Compound & Symmetry & Case & Method & Remark & Result \\
\hline
amorphous Ta$_{2}$O$_{5}$-GeO$_{2}$ (molar ratio 94.2:5.8) & - & - & ML-DFT (r2SCAN) & a learned potential made the glass & static dielectric constant 18.8 \\
MoNi3 on Ge(110) & - & - & ML-r2SCAN with HSE06 band edges & this method failed a lab check & electron barrier 0.54 eV \\
bilayer CrI$_{3}$ & - & - & ML-r2SCAN+rVV10 & this method failed a lab check & work of separation 0.212 J/m² \\
Be$_{2}$AsN$_{3}$ & Cmc2$_{1}$ & - & ML-DFT (r2SCAN) & - & bulk modulus 207 GPa \\
silver zinc indium selenide (AgZnInSe$_{3}$) & Cm & nitrogen incorporated on the selenium sublattice & ML-r2SCAN+rVV10 with HSE06 band edges & further charges may be stable & transition level above valence band (0/-1) 0.03 eV \\
calcium titanium oxide (Ca$_{2}$TiO$_{4}$) & P4$_{1}$ & - & ML-DFT (r2SCAN) & - & electronic permittivity by r2SCAN 3.93 \\
monolayer PdS2 on IrTe2 & - & - & ML-r2SCAN+rVV10 & - & unrelaxed work of separation 0.31 J/m² \\
copper vanadium niobium selenide (Cu$_{6}$VNbSe$_{8}$) & F$\bar{4}$3m & at 300 K & ML-DFT (r2SCAN) & - & isotopically pure lattice thermal conductivity 5.9 W/(m K) \\
lithium dysprosium arsenide (Li$_{3}$DyAs$_{2}$) & P$\bar{3}$m1 & - & ML-hybrid DFT (HSE06) & 4f levels left out & estimated band gap 0.48 eV \\
rhombohedral PdCoO$_{2}$(01$\bar{1}$5) on rhombohedral NaInSe$_{2}$(10$\bar{1}$4) & - & - & ML-r2SCAN+rVV10 & this method failed a lab check & work of separation 1.36 J/m² \\
CuAgMoF12 & Cm & - & ML-r2SCAN+U+rVV10 & without LO-TO splitting & top optical phonon 776 cm-1 \\
CaSO$_{3}$ & P2$_{1}$/c & - & ML-DFT (r2SCAN) & without LO-TO splitting & top optical phonon 1042 cm-1 \\
zirconium nitride chloride monolayer on a Nb$_{2}$CS$_{2}$ electrode & - & - & ML-r2SCAN+rVV10 with HSE06 band edges & this method failed a lab check & electron barrier 1.11 eV \\
intermetallic Ba$_{3}$Ga$_{5}$Sn$_{3}$Hg$_{5}$ & C2/m & - & ML-r2SCAN+rVV10 & - & energy of formation -0.38 eV/atom \\
CoGa3 on GaP(110) & - & - & ML-DFT (r2SCAN) & - & interface energy 0.99 J/m² \\
Sr2Cd3SiTe2Se5 & Ia-3 & - & ML-DFT (r2SCAN) & - & static permittivity 13.9 \\